# Surrogate-model predictions for materials that may not exist (not first-principles results)

## C₃₂H₃₂I₂O₄Zn in C2
ML-r2SCAN+rVV10 shifted to the HSE06 gap results
long-wavelength refractive-index anisotropy: 0.16

## Ca₂MnO₃(PO₄) in Cm
ML-r2SCAN+U shifted to the HSE06 gap results
long-wavelength refractive-index anisotropy: 0.08